Sr3BaSi2O8 (R-3)
functional: ML-r2SCAN+rVV10
shear modulus: 46.0 GPa

GeTeO5 (C2/c)
functional: ML-r²SCAN
static dielectric constant: 8.7